amorphous lanthanum-germanium (60 at.% La and 40 at.% Ge) / ML-r2SCAN+rVV10 (remark: a learned potential made the glass) / material density: 6.2 g cm⁻³
bilayer MnSe2 / ML-r2SCAN+rVV10 (remark: this method failed a lab check) / work of separation: 0.32 J m-2
AgFe5 (P63/mmc) / ML-DFT-r2SCAN / E_form: 0.2 eV atom⁻¹
La5W2ClO13 (P-31c), Sn on La's site / ML-r2SCAN+rVV10 with HSE06 band edges (remark: further charges may be stable) / (+/0) defect level above the top of the valence band: 2.6 eV
Sn3SiO8 (Cmmm) / ML-DFT-r2SCAN / bulk elastic modulus: 223 GPa
NaNbO3/BaSn0.5Ge0.5O3 heterojunction grown on SrTiO3(001) / an ML model of a dielectric-dependent hybrid+SOC (remark: this method failed a lab check) / ΔE_v (NaNbO3 relative to BaSn0.5Ge0.5O3): -0.1 eV
LaTh2NbO8 (I-42m), V(Th) migration, ion charge: 3, path: the easiest / ML-HSE06 on a learned potential's paths / E_m: 2.7 eV
fcc Au, dilute Ni dopant / ML-DFT-r2SCAN / heat of solution ΔH_sol from the pure element: 0.5 eV
Cu3Al3Te4S2 (R-3) / ML-DFT-HSE06 / predicted electronic band gap: 2.1 eV
Ba12InC18H4 (C2/m) / ML-DFT-r2SCAN / electron-phonon resistivity at 300 K: 80 μΩ-cm
SnTi2O6(110) slab (Pbcn) / ML-r2SCAN+rVV10 / surface formation energy: 1.5 J m-2
Ce8BTe4Se3 (I41/amd) / ML-r2SCAN+rVV10 / bulk elastic modulus: 56 GPa